Machine-learning estimates, not calculations

compound; method; remark; work of interfacial separation [J/m²]
C2/c Cu6Sn5(100) on P63/mmc Re(0001); surrogate r²SCAN+rVV10; -; 3.11
cubic YPt2(111)/hexagonal ZrB2(0001) stack; surrogate r²SCAN+rVV10; -; 4.82
R-3m Y2C(0001) on R-3m MoB2(10-11); surrogate r²SCAN+rVV10; -; 3.37
cubic Li2Se(110)/tetragonal Cu2CdGeTe4(001) stack; surrogate r²SCAN+rVV10; -; 0.52
cubic Mo3Si(100)/cubic TaIr3(100) stack; surrogate r²SCAN+rVV10; -; 5.1
tetragonal PtS(100)/cubic PbF2(111) stack; surrogate r²SCAN+rVV10; -; 0.68
Pm-3m Cu3Au(111) on Fd-3m YPt2(111); surrogate r²SCAN+rVV10; -; 3.15
cubic ZnS(100)/tetragonal Cu2CdSnS4(001) stack; surrogate r²SCAN+rVV10; -; 1.26
rhombohedral B13C2(01-15)/cubic NdHg(111) stack; surrogate r²SCAN+rVV10; -; 3.05
Fm-3m PtIn2(110) on P63/mmc Cd(10-11); surrogate r²SCAN+rVV10; -; 1.62
Pm-3m NdCd(100) on I4/m Zr5Te4(110); surrogate r²SCAN+rVV10; -; 1.61
cubic BAs(100)/trigonal BiPO4(10-10) stack; surrogate r²SCAN+rVV10; -; 1.42
cubic Nb3Au(100)/hexagonal C(0001) stack; surrogate r²SCAN+rVV10; -; 0.99
cubic ScPt3(111)/hexagonal Hf2S(0001) stack; surrogate r²SCAN+rVV10; -; 4.78
trigonal PdTe2(0001)/hexagonal ScAl3C3(0001) stack; surrogate r²SCAN+rVV10; this method failed a lab check: work of separation; 1.38
cubic Cu(111)/orthorhombic PtGe2(010) stack; surrogate r²SCAN+rVV10; -; 2.43